Output of a DFT surrogate for known or invented materials (not first-principles results)

With an ML model of a dielectric-dependent hybrid + SOC, we obtain for a KTaO3/NaSbO3 heterostructure, coherently strained to (001)-oriented SrTiO3 (remark: this method failed a lab check) a CBM of NaSbO3 relative to KTaO3 of -1.04 eV.
With an ML model of a dielectric-dependent hybrid + SOC, we obtain for a PbTiO3/PbHf0.5Sn0.5O3 heterostructure, coherently strained to (001)-oriented CaSnO3 (remark: this method failed a lab check) a CBM of PbHf0.5Sn0.5O3 relative to PbTiO3 of 0.46 eV.